Estimates for ideal, clean interfaces

## tetragonal CuAu(101) on top of fcc Cu(100)
ML-r²SCAN+rVV10 results
work of separation (WoS): 2.9 J m-2

## P6/mmm NbB2(10-11) on P-6m2 MoP(10-10)
ML-r²SCAN+rVV10 results
work of separation (WoS): 2.2 J m-2

## fcc Au(100) on top of fcc Rh(110)
ML-r²SCAN+rVV10 results
work of separation (WoS): 3.4 J m-2

## Fm-3m Rh2P(100) on Fm-3m Co(111)
ML-r²SCAN+rVV10 results
work of separation (WoS): 4 J m-2

## tetragonal Pr2O2Te(101) on top of rhombohedral RbYS2(11-20)
ML-r²SCAN+rVV10 results
work of separation (WoS): 0.8 J m-2

## orthorhombic ScSi(001) on top of B2 HoRh(110)
ML-r²SCAN+rVV10 results
work of separation (WoS): 2.6 J m-2

## δ-NbN(100) on top of cubic VN(100)
ML-r²SCAN+rVV10 results
work of separation (WoS): 2 J m-2

## I4/m Ti5Se4(110) on I4/mmm NbGa3(001)
ML-r²SCAN+rVV10 results
work of separation (WoS): 1.5 J m-2

## L10 MnPt(110) on top of δ-Ni2Si(001)
ML-r²SCAN+rVV10 results
work of separation (WoS): 3.7 J m-2

## cubic TiW(100) [bcc (100)] on top of L12 ThRh3(100)
ML-r²SCAN+rVV10 results
work of separation (WoS): 6 J m-2

## Zn(0001)/SnO(001) (litharge type)
ML-r²SCAN+rVV10 results
remark: this method failed a lab check: a work of adhesion's change between two substrates
interfacial cleavage energy: 0.4 J m-2

## hexagonal MoN(10-10) on top of cubic Ca(100)
ML-r²SCAN+rVV10 results
work of separation (WoS): 2.3 J m-2

## orthorhombic NbB(111) on top of rhombohedral CuRhO2(10-14)
ML-r²SCAN+rVV10 results
remark: this method failed a lab check: work of separation
work of separation (WoS): 3.6 J m-2

## cubic Fe(110) on top of cubic Na2S(111)
ML-r²SCAN+rVV10 results
remark: this method failed a lab check: work of separation
work of separation (WoS): 0.4 J m-2

## cubic RuAl(110) on top of cubic Bi2Sn2O7(110)
ML-r²SCAN+rVV10 results
remark: this method failed a lab check: work of separation
work of separation (WoS): 1.6 J m-2

## Os(0001)/Si2N2O(110) (sinoite type)
ML-r²SCAN+rVV10 results
remark: this method failed its lab check
interfacial cleavage energy: 2.2 J m-2